crystal; symmetry; functional; electron effective mass [m_e]
monoclinic HgU(SiO4)2; C2/m, #12; ML-r²SCAN; 25.7
Rb2AgRuF6; P4/mmm; ML-r²SCAN; 10.8
orthorhombic Li2RbNbTe4; Pbca, #61; ML-r²SCAN+rVV10; 1.90
monoclinic SrCrO(PO4); C2/c, #15; ML-r²SCAN+U; 2.06